Estimates from a network trained on simulations for real and hypothetical materials

TlCoO2 (space group Cmc21) by ML-HSE -> estimated electronic band gap 2.38 eV
Cu3Ni4ZrO12 (space group Im-3) by ML-HSE -> estimated electronic band gap 0.00 eV
Tl2SrMnCl6 (space group R-3) by ML-HSE -> estimated electronic band gap 4.95 eV
C13H16N2O3 (space group P-1) by ML-HSE -> estimated electronic band gap 3.68 eV